Surrogate-model predictions

compound  case  method  remark  result
monoclinic HfO2  Be in place of one Hf atom paired with C substituting for O  ML-estimated HSE06  shallow levels aren't counted  transition level above valence band (+2/0) 3.51 eV
α-Al2O3  substitutional Ge on the Al site as a nearest neighbour of O on the Al sublattice  ML-HSE06  shallow levels aren't counted  -1/-2 level, VBM-referenced 4.87 eV
4H-SiC  nearest-neighbor pair of a S_Si substitution and a P atom occupying a C site  ML-estimated HSE06  shallow levels aren't counted  thermodynamic +1/0 level above the valence band 3.05 eV